# Estimates from a network trained on simulations for real and hypothetical materials (not simulated directly)

[ML-r²SCAN+U] triclinic LaMo₂CuO₆ in No. 2: predicted Eg^dir = 0.88 eV
[ML-HSE06] orthorhombic YAlN₂ in No. 26: predicted Eg^dir = 3.18 eV
[ML-r2SCAN] orthorhombic Cu₂GeO₄ in No. 74: predicted Eg^dir = 0.76 eV
[ML-r²SCAN+rVV10] monoclinic AlTeBr in No. 12: predicted Eg^dir = 2.71 eV